- SiO<sub>2</sub>(101) (P4<sub>1</sub>2<sub>1</sub>2) on orthorhombic CaZrO<sub>3</sub>(010): ML-r2SCAN+rVV10 (remark: this method failed a lab check) separation work 2.39 J/m^2
- InAs(001) contacted by ZrMo<sub>2</sub>: ML-r2SCAN areal energy density of the interface 0.05 J/m^2
- monoclinic Cs<sub>2</sub>PuCr<sub>7</sub>Cl<sub>27</sub> (10-2) (P2/m), from the bulk band edges: ML-HSE06 ionization energy 7.84 eV
- triclinic La<sub>12</sub>Co<sub>4</sub>Cu<sub>3</sub>Ni (P-1): ML-HSE06 predicted bandgap energy 0.00 eV